Q: What does ML-r²SCAN+rVV10 with HSE06 band edges give for a S_i center in As2 Cu1 Er3 S16 Si1 in P21, monoclinic (in the growth that favours it most) (remark: further charges may be stable)?
A: The formation energy with Fermi level in mid gap is 0.89 eV.

Task: estimate the ML-DFT-r2SCAN result for amorphous Ti45Hf28La27 oxide (remark: a learned potential made the glass).
Answer: static dielectric constant 24.1

Q: What does ML-r²SCAN+rVV10 give for amorphous 42.1Al2O3-49.6SiO2-8.3Ta2O5 (mol%) (remark: a learned potential made the glass)?
A: The density is 3.46 g/cm³.

Task: estimate the ML-DFT-r2SCAN result for the (100) surface plane of As1 Ho2 Mn1 O8 in I-4m2, tetragonal (remark: 4f levels left out).
Answer: ionization potential 6.73 eV